Surrogate-model predictions

[ML-estimated HSE06] 4H-SiC, pair made of a vanadium atom occupying a Si lattice site and interstitial Mn: E_b for (vanadium_Si–Mnᵢ) (q = +2) formed from vanadium_Si (q = 0) + Mnᵢ (q = +2) (positive means attraction) = 1.23 eV
[ML-HSE06] zinc-blende GaAs, complex of a native arsenic interstitial and vanadium at an interstitial site: binding energy (positive if they attract) (As_i(+1) + vanadium_i(+1) → As_i–vanadium_i(+2)) = 0.69 eV
[ML-HSE06] polar orthorhombic HfO2, nearest-neighbor pair of a vacant hafnium site and substitutional nitrogen on the oxygen sublattice: binding energy (positive if they attract) (N_O(-1) + v_Hf(-4) → N_O–v_Hf(-5)) = -0.75 eV
[ML-estimated HSE06] alpha-quartz GeO2 [P3121], complex of Li substituting for Ge and Ti in place of one Ge atom: binding energy (positive if they attract) (Li_Ge(0) + Ti_Ge(0) → Li_Ge–Ti_Ge(0)) = 0.95 eV
[ML-estimated HSE06] hexagonal GaN, Ag replacing a Ga atom paired with a Ni_i interstitial: energy lowering upon pairing, Ag_Ga(-2) + Ni_i(+1) → Ag_Ga–Ni_i(-1) = 1.74 eV
[ML-HSE06] C [Fd-3m], Be on C's site next to Se on C's site: binding energy (positive if they attract) (Be_C(-2) + Se_C(+1) → Be_C–Se_C(-1)) = 3.53 eV
[ML-HSE06] beta-Ga2O3 [C2/m], Ge_Ga-C_i complex: stabilization energy of the pair in Ge_Ga(+1) + C_i(+2) → Ge_Ga–C_i(+3) = -0.69 eV
[ML-estimated HSE06] low quartz (SiO2), first-neighbour pair formed by a single Ge atom replacing Si and a single Y atom replacing Si: binding energy with the Fermi level at mid-gap = 0.01 eV